Neural-network predictions for known or invented materials (not calculations):

PaYCa₂O₆ (Fm-3m) was studied in ML-r²SCAN with spin–orbit coupling, where its CB spin splitting equals 0.0 meV.
Within ML-r²SCAN shifted to the HSE06 gap, Al₄Y₂Sr₆O₁₅ (C2) is found to have a long-wavelength refractive-index anisotropy of 0.0173.
Within ML-r²SCAN, Al₃PtTi₂ (R-3m) is found to have a P-wave velocity VP of 6.51 km s⁻¹.
Within ML-r²SCAN, BiAl3(LaO3)4 (R32) is found to have a largest phonon band gap of 22 cm⁻¹.